{"formula": "amorphous Ta65W26Zr9 oxide", "xc": "ML-r2SCAN+rVV10", "remark": "a learned potential made the glass", "modulus of elasticity in tension [GPa]": 71}
{"formula": "Ba0.5Ca0.5HfO3/Ba0.5Sr0.5HfO3 interface grown on KTa0.75Nb0.25O3(001)", "xc": "an ML model of a dielectric-dependent hybrid + SOC", "remark": "this method failed a lab check", "conduction band lineup (Ba0.5Sr0.5HfO3 measured from Ba0.5Ca0.5HfO3) [eV]": -0.01}